ML-r²SCAN+rVV10 with HSE06 band edges gives monolayer InSe on ZrSiTe (remark: this method failed a lab check) a barrier height Φ$_{Bn}$ of 0.9 eV.
ML-DFT (r2SCAN) gives Ba$_7$Cu$_{16}$CrO$_{16}$ [Cc] a hole mass of 17 m₀.
ML-DFT (r2SCAN) predicts that amorphous Ta54S35La11 oxide (remark: a learned potential made the glass) has a formation energy of -2.7 eV atom⁻¹.
ML-hybrid DFT (HSE06) predicts that interstitial Al in Na2CuAlAs2 [Ibam] (remark: further charges may be stable) has a donor level (+/0) above E$_v$ of 1.1 eV.
ML-r²SCAN with HSE06 band edges gives B on Ge's site in Ge [Fd-3m] (in the growth that favours it most) (remark: further charges may be stable) an E$_{form}$ (E$_F$ at midgap) of 0.9 eV.
ML-r²SCAN+rVV10 gives LiZnGaAs$_2$ (100) [P$\bar{4}$m2] a surface energy of 0.7 J m⁻².
ML-r²SCAN+rVV10 with HSE06 band edges gives a CuPd(110)/HfO$_2$($\bar{1}$11) (baddeleyite structure) stack a barrier height Φ$_{Bn}$ of 2.3 eV.
ML-r²SCAN+rVV10 with HSE06 band edges predicts that 1L MoTe$_2$ contacted by CoSi$_2$(110) (remark: this method failed a lab check) has a barrier height Φ$_{Bn}$ of 0.6 eV.
ML-DFT (r2SCAN) gives Y$_2$RhGe$_3$ [Pmm2] a plasma energy of 3.4 eV.
ML-r²SCAN and r²SCAN+rVV10 predicts that Mg2SnS4 [Pnma] has a static dielectric constant κ of 10.
ML-DFT (r2SCAN) gives W$_3$MoC$_4$ (11$\bar{2}$1) [P$\bar{6}$m2] an E$_{vac}$ − E$_F$ of 4.5 eV.
ML-r²SCAN with HSE06 band edges predicts that Pd2Ga on CdS(000-1) (remark: this method failed a lab check) has a barrier height Φ$_{Bn}$ of 0.5 eV.
ML-DFT (r2SCAN) predicts that Rb3Ca2BiO6 [C2/m] (remark: without LO-TO splitting) has a highest-frequency Γ mode without LO–TO splitting of 509 cm-1.
ML-r²SCAN+rVV10 with HSE06 band edges predicts that SrSe(100) [Fm$\bar{3}$m] on top of GeO$_2$(10$\bar{1}$1) [P3$_1$21] has an E$_v$(SrSe) - E$_v$(GeO$_2$) of 2.9 eV.
ML-HSE06 with spin-orbit coupling where it matters, over all directions predicts that YHoMoO6 [P212121] has an effective mass of electrons of 5 m₀.
ML-DFT (r2SCAN) gives La$_3$Rh$_4$Ti$_7$ [C2/m] a plasma energy of 2.1 eV.
ML-r²SCAN+rVV10 predicts that InS(010) [Pnnm] on Cu$_2$O(110) [Pn$\bar{3}$m] (remark: this method failed a lab check) has a W$_{sep}$ of 1.1 J m⁻².
ML-r²SCAN+rVV10 with HSE06 band edges gives ZrSiO$_4$(100) [I4$_1$/amd] on top of HfS$_2$(001) [P4$_2$/nmc] an E$_v$(ZrSiO$_4$) - E$_v$(HfS$_2$) of -2.3 eV.
ML-r²SCAN+U and HSE06 gives EuBi$_2$O$_4$Cl [I4/m] an electronic dielectric constant of 4.8.
ML-r²SCAN+rVV10 gives Hg$_4$PSe$_2$Cl [P1] a hole mass of 0.9 m₀.
ML-DFT (r2SCAN) gives Cd$_2$Si$_2$As$_3$P [C2] (remark: without LO-TO splitting) a highest-frequency Γ mode without LO–TO splitting of 441 cm-1.
ML-DFT (r2SCAN) predicts that amorphous Hf74Co26 oxide (remark: a learned potential made the glass) has a static dielectric constant ε$_0$ of 19.
ML-DFT (r2SCAN) gives Y$_3$FeAl$_3$Si$_2$ [P$\bar{6}$2m] a plasma energy of 1.0 eV.
ML-r²SCAN+rVV10 predicts that C$_5$H$_7$NO$_5$S [Pc] has a predicted bandgap energy of 4.3 eV.